Predictions of a model fitted to DFT for materials that may not exist (not first-principles results):

The (010) surface of Co2ZnIn5 (Pnnm) was studied in ML-r2SCAN, where its E$_{surf}$ equals 0.9 J/m^2.
the (010) Mn$_{3}$Pt$_{13}$ surface (Amm2, No. 38) was studied in ML-r2SCAN, where its E$_{surf}$ equals 1.9 J/m^2.
Within ML-r2SCAN+rVV10, the (2$\bar{1}$1) ZrNb$_{2}$O$_{5}$ surface (P$\bar{1}$, No. 2) is found to have an E$_{surf}$ of 1.5 J/m^2.
Within ML-LDA, the (211) niobium monoboride surface (Pnma, No. 62) is found to have an E$_{surf}$ of 3.6 J/m^2.